{"formula": "SrBe9Au4 intermetallic", "sg": "I4/mcm, #140", "xc": "ML-r2SCAN", "plasma energy ħω_p (r2SCAN) [eV]": 3.93}
{"formula": "Mg3TiIr4 intermetallic", "sg": "P4/mmm, #123", "xc": "ML-r2SCAN", "plasma energy [eV]": 6.15}
{"formula": "CoNiCuGa intermetallic", "sg": "C2/m, #12", "xc": "ML-r2SCAN", "plasma energy [eV]": 4.75}
{"formula": "Al3V6GaN2 (aluminum vanadium gallium nitride)", "sg": "Pbam, #55", "xc": "ML-r2SCAN+rVV10", "plasma energy [eV]": 2.14}
{"formula": "Ir4Ga intermetallic", "sg": "I4/m, #87", "xc": "ML-r2SCAN", "plasma energy [eV]": 3.76}
{"formula": "ScPd2In intermetallic", "sg": "P63/mmc, #194", "xc": "ML-r2SCAN", "plasma energy [eV]": 4.98}
{"formula": "Y4ScSe7 (yttrium scandium selenide)", "sg": "P-3m1, #164", "xc": "ML-r2SCAN+rVV10", "plasma energy [eV]": 1.93}
{"formula": "Mg8In2Cu2Rh intermetallic", "sg": "C2/m, #12", "xc": "ML-r2SCAN", "plasma energy [eV]": 4.95}
{"formula": "Ta4MgRh5 intermetallic", "sg": "P-1, #2", "xc": "ML-r2SCAN", "plasma energy [eV]": 3.50}
{"formula": "LaSc4InSn7Au14", "sg": "R-3m", "xc": "ML-r2SCAN", "plasma energy [eV]": 3.75}
{"formula": "La5Ge3N", "sg": "I4/mcm, #140", "xc": "ML-r2SCAN", "plasma energy [eV]": 0.81}
{"formula": "CaAg4In8 intermetallic", "sg": "R3, #146", "xc": "ML-r2SCAN", "plasma energy [eV]": 4.72}
{"formula": "LaFePAs", "sg": "P4/nmm, #129", "xc": "ML-r2SCAN", "plasma energy [eV]": 2.58}
{"formula": "Mn3Zn", "sg": "R-3", "xc": "ML-r2SCAN", "plasma energy [eV]": 2.76}
{"formula": "Ta3AlB4 (tantalum aluminum boride)", "sg": "Pmmm, #47", "xc": "ML-r2SCAN", "plasma energy [eV]": 4.59}
{"formula": "La14BaIn intermetallic", "sg": "Amm2, #38", "xc": "ML-r2SCAN", "plasma energy [eV]": 1.71}